However they are worded, all statements below give machine-learned estimates of the named method's results, not calculations or measurements. Some random noise has been added.

The estimated r2SCAN+rVV10 functional places the work of separation (relaxed separated slabs minus the joined interface, per unit area, with the impurity on its preferred side) for the interface between Pb (001) and β-YF3-structured YF₃ (001) containing 3.8e14 atoms/cm² of F (remark: this method failed a lab check: a work of adhesion's change between two substrates) at about 0.9 J m⁻².
Q: What is the estimated r2SCAN+rVV10 relaxed interfacial work of separation for the Ru (0001)/Ga-terminated 211 MAX-structured Ti₂GaC (0001) boundary decorated with a sheet density of 3.5e14 Zr atoms per cm² (remark: this method has passed no lab check, and failed one on pairs that react)? A: 4.1 J m⁻².
Estimated r2SCAN+rVV10 | the NiAl (110)/α-MoB-structured WB (112) stack with Zr impurities at 2.6e14 cm⁻² between the layers (remark: this method has passed no lab check, and failed one on pairs that react) | relaxed work of adhesion | about 2.5 J m⁻²
For the relaxed work of adhesion of the Ru (0001)/X1 oxyorthosilicate-structured La₂SiO₅ (-101) boundary decorated with S at 0.82 monolayer coverage (remark: not checked against measurements), estimated r2SCAN yields 0.17 J m⁻².
